# Output of a DFT surrogate for known or invented materials (not simulated directly)

ML-r2SCAN with HSE06's shift predicts that a-Pb$_{0.64}$Mg$_{0.36}$O$_{0.727}$N$_{0.182}$ (remark: a learned potential made the glass; this method failed a lab check) has a predicted Tauc gap of 2.59 eV.
ML-r2SCAN with HSE06's shift predicts that amorphous In47P53 (remark: a learned potential made the glass; this method failed a lab check) has a predicted Tauc gap of 1.41 eV.
ML-r2SCAN with HSE06's shift gives a-Si$_{0.79}$Zr$_{0.21}$O$_{1.172}$N$_{0.552}$ (remark: a learned potential made the glass; this method failed a lab check) a predicted Tauc gap of 4.05 eV.
ML-r2SCAN with HSE06's shift predicts that amorphous 45Ta$_2$O$_5$-41La$_2$O$_3$-14Al$_2$O$_3$ (mol%) (remark: a learned potential made the glass; this method failed a lab check) has a predicted Tauc gap of 5.10 eV.
ML-r2SCAN with HSE06's shift predicts that a-Ge$_{13}$Se$_{87}$ (remark: a learned potential made the glass; this method failed a lab check) has a predicted Tauc gap of 1.62 eV.
ML-r2SCAN with HSE06's shift gives a-Ge$_{18}$In$_{17}$Ga$_{20}$Te$_{45}$ (remark: a learned potential made the glass; this method failed a lab check) a predicted Tauc gap of 0.55 eV.
ML-r2SCAN with HSE06's shift predicts that a-Ge$_{14}$Te$_{74}$S$_{12}$ (remark: a learned potential made the glass; this method failed a lab check) has a predicted Tauc gap of 0.64 eV.
ML-r2SCAN with HSE06's shift predicts that amorphous 60.9SiO$_2$-14.9B$_2$O$_3$-12.6SnO$_2$-11.5TiO$_2$ (mol%) (remark: a learned potential made the glass; this method failed a lab check) has a predicted Tauc gap of 4.83 eV.
ML-r2SCAN with HSE06's shift predicts that a-As$_{35}$Ge$_6$Se$_{59}$ (remark: a learned potential made the glass; this method failed a lab check) has a predicted Tauc gap of 1.61 eV.
ML-r2SCAN with HSE06's shift predicts that amorphous 23.5Sc$_2$O$_3$-44.4HfO$_2$-32.1ZrO$_2$ (mol%) (remark: a learned potential made the glass; this method failed a lab check) has a predicted Tauc gap of 5.27 eV.
ML-r2SCAN with HSE06's shift predicts that amorphous 55La$_2$O$_3$-28Nb$_2$O$_5$-17Al$_2$O$_3$ (mol%) (remark: a learned potential made the glass; this method failed a lab check) has a predicted Tauc gap of 4.76 eV.
ML-r2SCAN with HSE06's shift predicts that amorphous 54HfO$_2$-46MgO (mol%) (remark: a learned potential made the glass; this method failed a lab check) has a predicted Tauc gap of 5.57 eV.
ML-r2SCAN with HSE06's shift predicts that amorphous 47.9GeO$_2$-16Al$_2$O$_3$-29.4ZrO$_2$-6.7La$_2$O$_3$ (mol%) (remark: a learned potential made the glass; this method failed a lab check) has a predicted Tauc gap of 5.28 eV.
ML-r2SCAN with HSE06's shift predicts that amorphous 64.7SiO$_2$-17.6Sc$_2$O$_3$-17.6ZrO$_2$ (mol%) (remark: a learned potential made the glass; this method failed a lab check) has a predicted Tauc gap of 5.81 eV.
ML-r2SCAN with HSE06's shift predicts that a-Si$_{24}$Sb$_{44}$Te$_{32}$ (remark: a learned potential made the glass; this method failed a lab check) has a predicted Tauc gap of 0.49 eV.
ML-r2SCAN with HSE06's shift predicts that amorphous Si67W33 oxynitride with 68% N (remark: a learned potential made the glass; this method failed a lab check) has a predicted Tauc gap of 3.31 eV.